Estimates, from a fitted model

Columns: ML-estimated total thermal conductivity [W/(m K)]; ML-estimated Debye temperature [K]
Zn2CdP2: 2.2 290
NiCaO2: 10 530
Mg2SiS4: 2.5 420
Ag2InRbS3: 0.43 180
DyLiTe2: 1.4 200
Cs5Fe2Br11: 0.71 120
NaEuP4O12: 3.3 420
EuAs12Os4: 3.8 330
LiHo0.46Lu0.54F4: 3.7 360
In3N4P: 12 400
VGe2Se4: 1.4 220
Ga5La3O12: 4.6 450
InCl3 (#148): 1.7 170
AuNdSCl2: 0.77 170
In0.67Pd1.33: 38 240
Sr0.9Mg0.1CrSe4: 1.2 210